## stillwellite-type LaSiBO5 (P3_1), Si-on-B antisite (SiB), at the allowed chemical potentials that minimize its formation energy
ML-r2SCAN with HSE06 band edges results
remark: further charges may be stable
formation energy with the Fermi level at midgap: 0.4 eV